Properties predicted by machine learning for possibly hypothetical materials.

Compound; Space group; Functional; Remark; Maximum zone-center phonon frequency (no LO-TO splitting) [cm-1]
orthorhombic CaSnO₃ (calcium stannate); Pnma, No. 62; ML-PBE0; without LO-TO splitting; 741
rhombohedral CdGa₂₅P₂₅S; R3, No. 146; ML-r²SCAN; without LO-TO splitting; 394
Sr4Sn11TcO16; P1; ML-r2SCAN+U+rVV10; without LO-TO splitting; 646
orthorhombic F₄HfOSr; Pca2₁, No. 29; ML-HSE; without LO-TO splitting; 734
tetragonal Ca₁₇PSb₁₅Zn₇; I4mm, No. 107; ML-r2SCAN+rVV10; without LO-TO splitting; 272
tetragonal O₄Sn₂Ti; P4₂/mbc, No. 135; ML-r²SCAN; without LO-TO splitting; 658
triclinic H₆HgRu; P-1, No. 2; ML-r²SCAN; without LO-TO splitting; 2351
monoclinic Hg₃MoO₃S₃; C2/m, No. 12; ML-r²SCAN; without LO-TO splitting; 843